La₂Pd₆BAs (I4mm, tetragonal) was studied in ML-DFT (r2SCAN), where its ε_2^inter(2 eV) equals 17.

Cu5ScS4 (Immm) was studied in ML-DFT (r2SCAN), where its binding energy of the electron polaron equals 16 meV.

Ti₅Zn₂Cu₃Ni₆Au₄ (P-3m1, trigonal) was studied in ML-DFT (r2SCAN), where its width of the photon-energy range with hyperbolic dispersion equals 0.00 eV.

Within ML-DFT (r2SCAN), Ba₃Pt₂Si₇ (I4/mmm, tetragonal) is found to have a stiffness coefficient c66 of 42 GPa.

Within ML-r²SCAN+U, CoRu2O6 (Cmmm) is found to have a Debye temperature θ_D of 580 K.

Within ML-DFT (r2SCAN), BaSc₉Sn₄ (I4/mcm, tetragonal) is found to have a modulus of hydrostatic compression of 59 GPa.

Within ML-DFT (r2SCAN), ScMoN₃ (P2₁/m, monoclinic) is found to have a hole density-of-states effective mass of 2.1 m_0.

Within ML-r²SCAN + SOC, CuYTe2 (P-421m) is found to have a r2SCAN band gap with spin-orbit coupling of 0.8 eV.

Within ML-DFT (r2SCAN), CaZn (P6₃/mmc, hexagonal) is found to have a Young's modulus of elasticity of 34 GPa.

Be4RuCu (P4/mmm) was studied in ML-DFT (r2SCAN), where its D(E_F) equals 0.25 per eV per atom.

Within ML-r²SCAN+rVV10, Na₄Ca₂N (P-3m1, trigonal) is found to have a volume-normalised absorption cross-section of a small spherical particle in water over 700–1350 nm of 5.9 μm²/μm³.

Sr₈Bi₅I (I-4, tetragonal) was studied in ML-r²SCAN+rVV10 shifted to the HSE06 gap, where its n_⊥c (λ = 589 nm) equals 4.0.